# Surrogate-model predictions for real and hypothetical materials

When a neutral O vacancy (V<sub>O</sub>) in tetragonal cadmium metaniobate in P4<sub>2</sub>/mnm (O-rich conditions) is calculated with ML-r2SCAN, the defect formation enthalpy ΔH<sub>f</sub> is 4.5 eV.
We ran ML-r²SCAN, quasi-harmonic to first order on hexagonal Cu<sub>3</sub>In in P6<sub>3</sub>/mmc and found that its α<sub>V</sub>/3 at 300 K (r2SCAN) is 18 10⁻⁶/K.
When triclinic C<sub>14</sub>H<sub>12</sub>As<sub>2</sub>O<sub>4</sub> in P-1 is calculated with ML-r²SCAN+rVV10, the conduction-band effective mass is 4 m0.
When a-Ta<sub>0.33</sub>La<sub>0.32</sub>Hf<sub>0.32</sub>Al<sub>0.03</sub>O<sub>1.99</sub> is calculated with ML-r²SCAN with HSE06's shift (remark: a learned potential made the glass; this method failed a lab check), the predicted E<sub>g</sub> (Tauc) is 5.1 eV.
When the (100) surface of TiMo6S8 in P1 is calculated with ML-RPBE, the DFT (RPBE) adsorption energy for H* is 0.2 eV.
When the gallium nitride (000-1)–erbium monosilicide interface is calculated with ML-r²SCAN with HSE06 band edges (remark: this method failed a lab check; 4f levels left out), the Schottky barrier to the conduction band is 0.7 eV.
We ran ML-r²SCAN+rVV10 on platinum(001) on a C40-type niobium disilicide (11−21) substrate (remark: this method failed a lab check) and found that its separation work is 5.0 J/m^2.
We ran ML-r²SCAN with HSE06 band edges on In at the Ti position (In<sub>Ti</sub>) in tetragonal Sr<sub>2</sub>TiO<sub>3</sub>F<sub>2</sub> in P4/nmm (at the chemical potential limit most favorable to the defect) (remark: further charges may be stable) and found that its defect formation energy with E<sub>F</sub> halfway between the VBM and CBM is 0.5 eV.
We ran ML-r2SCAN on a neutral Mg vacancy (V<sub>Mg</sub>) in rhombohedral Hf<sub>3</sub>Co<sub>8</sub>Mg in R3m (Mg-rich conditions) and found that its defect formation enthalpy ΔH<sub>f</sub> is 2.1 eV.
When a (100)-oriented tetragonal V<sub>2</sub>CoPt surface in P4/mmm is calculated with ML-r2SCAN, the surface energy γ is 2.6 J/m^2.
When a single gold impurity atom in rhombohedral bismuth in R-3m is calculated with ML-r²SCAN+rVV10, the solution energy E<sub>sol</sub> (elemental solute reference) is 0.8 eV.
When monoclinic K<sub>3</sub>BaAlGe<sub>2</sub>F<sub>8</sub> in Cc is calculated with ML-r2SCAN, the formation enthalpy is -2.9 eV per atom.
We ran ML-r²SCAN+U on rhombohedral Ra<sub>2</sub>CeRuO<sub>6</sub> in R3c and found that its formation enthalpy is -2.7 eV per atom.
When trigonal tellurium(10-10) deposited on orthorhombic cesium peroxide (010) is calculated with ML-r²SCAN+rVV10 with HSE06 band edges, the valence band offset of Te with respect to CsO is 0.4 eV.
We ran ML-r2SCAN on vanadium in aluminum at 900 K and found that its grain boundary segregation free energy is -0.2 eV.
We ran an ML model of a learned potential on a-Mg<sub>0.66</sub>Si<sub>0.34</sub>O<sub>x</sub>N<sub>y</sub> (N/(N+O) = 0.07) and found that its density (d) is 2.8 g cm⁻³.
We ran ML-r²SCAN+rVV10 on a-Nb<sub>0.49</sub>Ta<sub>0.43</sub>Ba<sub>0.08</sub>O<sub>2.38</sub> (remark: a learned potential made the glass) and found that its E is 71 GPa.
We ran ML-HSE06 on Ba4Al2Hf2O11 in C2 and found that its predicted band gap is 5.4 eV.
When a neutral As vacancy in CsMnAs in P4/nmm (As-rich) is calculated with ML-r²SCAN+rVV10, the defect formation enthalpy ΔH<sub>f</sub> is 3.8 eV.
We ran ML-HSE06 on a (210)-oriented triclinic C<sub>8</sub>H<sub>5</sub>BF<sub>3</sub>IO<sub>4</sub> surface in P-1 (from the bulk band edges) and found that its ionisation energy is 7.0 eV.
We ran ML-r2SCAN on the a-ZrO<sub>2</sub>/NFe interface (remark: a learned potential made the glass) and found that its unrelaxed interfacial separation energy per unit area is 2.0 J/m^2.
We ran ML-r²SCAN with HSE06 band edges on the silicon(001)–ZrCr<sub>2</sub> interface, with segregated Ca (remark: this method failed a lab check) and found that its Schottky barrier to the conduction band is 0.3 eV.
We ran ML-r²SCAN on a learned potential's paths on Te diffusion via vacancies in monoclinic ordered V<sub>2</sub>AgTe<sub>2.4</sub>S<sub>1.6</sub> in C2/m (path: the easiest) and found that its E<sub>m</sub> is 0.8 eV.
We ran ML-r²SCAN+rVV10 on monoclinic C<sub>8</sub>H<sub>22</sub>I<sub>2</sub>Si<sub>3</sub> in C2/c and found that its modulus of elasticity in shear is 4.1 GPa.
We ran ML-r2SCAN on the (110) surface of Li16InAl15S32 in I-4 and found that its surface energy γ is 0.7 J/m^2.
We ran ML-r2SCAN on amorphous Pd60Hf20Ga20 oxide (remark: a learned potential made the glass) and found that its low-frequency dielectric constant is 15.
When a-Al<sub>0.95</sub>B<sub>0.05</sub>O<sub>1.5</sub> is calculated with ML-r²SCAN+rVV10 (remark: a learned potential made the glass), the E is 160 GPa.
When Mg2MnWO6 in P21/c, #14 is calculated with ML-r²SCAN+U, the hole effective mass is 7 m0.
We ran ML-r2SCAN on orthorhombic V<sub>2</sub>Ca<sub>2</sub>O<sub>3</sub> in Pmn2<sub>1</sub> and found that its predicted band gap is 0.0 eV.
We ran ML-r²SCAN+rVV10 with HSE06 band edges on monoclinic Ba<sub>2</sub>Bi<sub>2</sub>O<sub>5</sub>(10-1) deposited on tetragonal strontium orthotitanate (001) and found that its valence band offset of Ba<sub>2</sub>Bi<sub>2</sub>O<sub>5</sub> with respect to Sr<sub>2</sub>TiO<sub>4</sub> is 0.3 eV.
When a-Al<sub>7</sub>Sb<sub>11</sub>Si<sub>15</sub>Te<sub>67</sub> is calculated with ML-r2SCAN (remark: a learned potential made the glass), the low-frequency dielectric constant is 18.
When a (100)-oriented cubic W<sub>4</sub>Sr<sub>2</sub>C surface in Fd-3m is calculated with ML-r2SCAN, the surface energy γ is 0.9 J/m^2.